| Formula | Space group | System | Method | Heat capacity weighted anharmonic linewidth percent of frequency |
|---|---|---|---|---|
| BaAgAlS<sub>3</sub> | No. 11 | at 300 K | ML-r2SCAN | 5.63 |
| ZrO(SO<sub>4</sub>) (zirconyl sulphate) | No. 15 | at 300 K | ML-r2SCAN | 5.23 |
| CaZnP | No. 6 | at 300 K | ML-r2SCAN | 1.88 |
| alpha-dysprosium sesquisulfide | - | at 300 K | ML-r2SCAN | 1.87 |
| Cd<sub>2</sub>ThSi<sub>8</sub>O<sub>20</sub> | No. 97 | at 300 K | ML-r2SCAN | 6.01 |
| CaMnOSe | Pbam | at 300 K | ML-r2SCAN | 2.37 |
| CaTiN<sub>2</sub> | No. 166 | at 300 K | ML-r2SCAN | 5.09 |
| InAl<sub>7</sub>O<sub>12</sub> | No. 2 | at 300 K | ML-r2SCAN | 0.94 |
| Mg<sub>2</sub>Be<sub>3</sub>Cd<sub>4</sub>Te<sub>9</sub> | No. 9 | at 300 K | ML-r2SCAN+rVV10 | 1.13 |
| ZnCl<sub>2</sub> (zinc(II) chloride) | No. 72 | at 300 K | ML-r2SCAN+rVV10 | 4.53 |
| KNaS | No. 129 | at 300 K | ML-r2SCAN+rVV10 | 3.13 |
| Cs<sub>2</sub>AgVS<sub>4</sub> | No. 70 | at 300 K | ML-r2SCAN+rVV10 | 6.02 |
| Rb<sub>3</sub>Cd<sub>6</sub>SnGeF<sub>21</sub> | No. 14 | at 300 K | ML-r2SCAN | 7.90 |
| SrCaGeO4 | P2/m | at 300 K | ML-r2SCAN | 3.86 |
| Ti3SnO8 | C222 | at 300 K | ML-r2SCAN | 2.88 |
| SrGaIrO6 | P-31c | at 300 K | ML-r2SCAN | 2.58 |